Estimates, from a fitted model

For each compound: ML-estimated volume per atom [Å³]; ML-estimated Debye characteristic temperature [kelvins]; ML-estimated formation enthalpy [eV/atom]; ML-estimated bulk modulus [GPa]; ML-estimated shear modulus [gigapascals]
AuCsF3: 19.78, 157, -1.83, 26.9, 10.9
Hf6HI12: 31.2, 137, -0.94, 25.7, 14.4
KV3Cd3O11: 14.01, 355, -2.11, 85, 31.4
Ba3GdB3O9: 14.11, 371, -3.23, 88, 39.2
Na3La2Bi3O9: 16.19, 282, -2.12, 58, 31.2
N15Li23: 9.03, 698, -0.48, 56, 48.3
hexagonal TmBPt2 (space group P6222): 15.51, 256, -0.98, 183, 58
Na6TaB3H20: 10.30, 355, -0.28, 19.1, 11.1
K5.52Na0.48Ti2S6O: 27.2, 232, -1.67, 21.7, 10.1
CsMn9H5Cl5O: 16.58, 273, -0.82, 33.7, 20.1
EuSi2Se2 (space group I4/mmm): 24.2, 253, -1.05, 43.9, 28.2
rhombohedral Cd0.99Ca0.01SnO3 (space group R-3): 12.86, 374, -1.74, 156, 52
SrCaBCN: 16.71, 403, -0.80, 78, 35.8
Sr2AlFeO5: 13.11, 480, -2.90, 128, 61
CeRh3Si7: 15.36, 469, -0.68, 156, 86
Na0.27Li0.73VO3: 12.59, 420, -2.42, 43.6, 24.9